These calculated values have been blurred a little, so none is exact

α-Al2O3, substitutional C on the Al site as a nearest neighbour of the V_O defect
functional: approximate HSE06
remark: C_Al–v_O(-4) can rearrange into a lower defect; C_Al–v_O(-4) may not be converged; C_Al–v_O can rearrange into a lower defect; the host may rearrange around C_Al–v_O(-4); the host may rearrange around C_Al(-3)
binding energy (positive if they attract) (C_Al(-3) + v_O(-1) → C_Al–v_O(-4)): 2.03 eV

zinc-blende GaAs (F-43m), As on the Ga sublattice immediately neighbouring N substituting for As
functional: approximate HSE06
remark: at or just beyond a band edge in HSE06
+1/0 thermodynamic level below the CBM: 1.72 eV

HfZrO4 (Pc), complex of C at an O site and a H interstitial, an ordered alloy
functional: approximate HSE06
remark: the host may rearrange around C_O–H_i(+7); C_O–H_i(+7) may not be converged
+7/+5 thermodynamic level below the CBM: 2.84 eV

bixbyite In2O3, single F atom replacing O paired with one C atom in place of a host O atom at nearest-neighbour distance
functional: approximate HSE06
binding energy (positive if they attract) (C_O(+2) + F_O(+1) + 4 e⁻ → C_O–F_O(-1)): 0.48 eV

β-Ga2O3, fluorine in place of one oxygen atom paired with substitutional nitrogen on the oxygen sublattice
functional: approximate HSE06
position of the +2/+1 level above the VBM: 1.33 eV

hexagonal La2O3, nearest-neighbor pair of Sr in place of one La atom and Hf at a La site
functional: approximate HSE06
remark: a level of Hf_La(0) may be missing
fixed-charge binding energy (q = -1): 0.19 eV

CaF2 (Fm-3m), vacancy of F next to interstitial H
functional: approximate HSE06
remark: the atom fills the vacancy
stabilization energy of the pair in v_F(+1) + H_i(-1) → v_F–H_i(0): 2.38 eV

LaAlO3 (R-3c), mobile interstitial Ag carrying total charge +1, rhombohedral
functional: approximate r2SCAN
hopping barrier for long-range diffusion (in all three dimensions): 1.55 eV

4H-SiC, 1NN complex of an interstitial C atom with interstitial F
functional: approximate HSE06
remark: the host may rearrange around C_i–F_i(+1); the host may rearrange around C_i–F_i(0)
ε(+1/0) − E_V: 2.36 eV

wurtzite GaN (P63mc), F_N-Sn_Ga pair
functional: approximate HSE06
transition level above valence band (+3/+1): 1.3 eV

ZnSe (F-43m), Si on interstitial sites carrying total charge 0, zinc-blende
functional: approximate HSE06
rate-limiting migration barrier (in all three dimensions): 0.73 eV

bulk 2H-WS2, first-neighbour pair formed by one Cl atom in place of a host S atom and the O-on-S substitution
functional: approximate HSE06
neutral complex dissociation energy: -0.04 eV

β-Si3N4, Ge on Si's site next to Ge on Si's site
functional: approximate HSE06
remark: Ge_Si–Ge_Si(-4) has rearranged away from the named sites; Ge_Si–Ge_Si(-4) may not be converged; some electrons of Ge_Si–Ge_Si(-4) may be the host's own
equilibrium binding energy at the conduction band's bottom: -1.68 eV

hafnon, HfSiO4, nearest-neighbour configuration of the V_O defect and a vacant O site
functional: approximate HSE06
neutral complex dissociation energy: 0.53 eV

Si2N2O (Cmc21), S in interstitial configuration in the -2 charge state, orthorhombic
functional: approximate r2SCAN
energy barrier for diffusion (excluding formation) (along [0 0 1]): 1.29 eV

diamond-cubic Ge, complex of an interstitial F atom and a single Ga atom replacing Ge at nearest-neighbour separation
functional: approximate HSE06
transition level for 0/-2 relative to the VBM: -0.05 eV

rutile SnO2 (P42/mnm), In_Sn-N_O complex
functional: approximate HSE06
transition level above valence band (+3/-1): 1.8 eV

cubic Y2O3, Si-on-Y substitution and a single Ca atom replacing Y on neighbouring sites
functional: approximate HSE06
(0/-2) level measured from the valence band maximum: 5.29 eV

AlAs, B_Al with a neighbouring V_Al [-3], zinc-blende
functional: approximate r2SCAN
remark: The lowest form's or the saddle's largest moves, in the smaller cell and then in HSE06, add up to over 0.8 Å, so HSE06's value is less sure
migration enthalpy (in all three dimensions): 2.82 eV

alpha-quartz SiO2 (P3221), carbon at an oxygen site next to an extra, interstitial sodium atom
functional: approximate HSE06
0/-1 thermodynamic level below the CBM: 3.94 eV

cuprite Cu2O, Cl_O-Cl_O pair
functional: approximate HSE06
binding energy for Cl_O(+1) + Cl_O(+1) → Cl_O–Cl_O(+2): -0.13 eV

polar orthorhombic HfO2, nearest-neighbour pair of one Y atom in place of a host Hf atom and one Si atom in place of a host Hf atom
functional: approximate HSE06
-1/-3 transition level relative to the CBM (downward): 0.56 eV

zinc-blende InP, N at a site normally held by P adjacent to Mg occupying one In site
functional: approximate HSE06
binding energy at E_F = mid-gap: 0.39 eV

silicon, complex of Te on the Si site and a Cl_i interstitial
functional: approximate HSE06
remark: Te_Si–Cl_i(+3) is lower with its parts further apart; at or just beyond a band edge in HSE06
(+3/+1) level measured from the valence band maximum: -0.07 eV

zinc-blende ZnTe, Cl-on-Te substitution immediately neighbouring substitutional Cl on the Te site
functional: approximate HSE06
remark: the host may rearrange around Cl_Te–Cl_Te(0); the host may rearrange around Cl_Te–Cl_Te(-2)
thermodynamic 0/-2 level above the valence band: 2.22 eV

CdTe (F-43m), diffusing Ta interstitials [+2], zinc-blende, unpaired electrons: 3
functional: approximate r2SCAN
remark: The search reached its limit of time before it had tried every likely hop, so a lower path is likelier than usual; If the spin changes on the way, to 1 unpaired electrons, the barrier in r2SCAN could be as low as 0.87 eV
migration barrier (in all three dimensions): 0.92 eV

cubic Sc2O3, Mg substituting for Sc paired with H at an interstitial site at nearest-neighbour distance
functional: approximate HSE06
pair binding energy (Mg_Sc(-1) + H_i(+1) → Mg_Sc–H_i(0)): 0.59 eV

tetragonal SrTiO3 (I4/mcm), complex of La on the Sr site and a Ti vacancy
functional: approximate HSE06
remark: sensitive to the host's soft mode; the perfect host can distort, which the reference lacks; the host may rearrange around La_Sr–v_Ti(+1); La_Sr–v_Ti can rearrange into a lower defect
thermodynamic charge transition level (+1/-3) from the valence band: 1.44 eV

cubic BAs, Be_B substitutional defect and Be substituting for B side by side
functional: approximate HSE06
charge-conserving binding energy for Be_B(-1) + Be_B(-1) + 2 h⁺ → Be_B–Be_B(0): 0.09 eV

monoclinic ZrO2 (P21/c), interstitial fluorine beside yttrium replacing a zirconium atom
functional: approximate HSE06
remark: Y_Zr–F_i(0) can rearrange into a lower defect; the host may rearrange around Y_Zr–F_i(0); Y_Zr–F_i can rearrange into a lower defect; the host may rearrange around F_i(0); F_i can rearrange into a lower defect
neutral-state association energy: 2.38 eV

wurtzite AlN, empty Al lattice site as a nearest neighbour of an empty N lattice site
functional: approximate HSE06
remark: v_Al can rearrange into a lower defect
binding energy of the complex formed via v_Al(+1) + v_N(+1) → v_Al–v_N(+2): 2.8 eV

SiGe, Fe interstitial [+1], ordered zinc-blende, unpaired electrons: 3
functional: approximate r2SCAN
remark: The search reached its limit of time before it had tried every likely hop, so a lower path is likelier than usual
activation energy for migration (in all three dimensions): 0.58 eV